Machine-learning estimates, not calculations

- 4H-carborundum, defect pair of a native carbon interstitial and vanadium at an interstitial site: estimated DFT-HSE06 pairing energy (C_i[+1] + vanadium_i[+1] ⇌ (C_i–vanadium_i)[+2], isolated defects minus complex) 2.28 eV
- α-Al2O3, nearest-neighbor pair of interstitial O and an extra, interstitial Cu atom: ML-estimated HSE06 energy gain upon Cu_i(+2) + O_i(+1) → Cu_i–O_i(+3) -0.05 eV